Surrogate-model predictions for possibly hypothetical materials (not simulated directly).

ML-r2SCAN+U predicts that V10MgHfGd8O33 (P-1) has a FM stabilisation energy against the most favourable competing order of -3 meV per magnetic atom.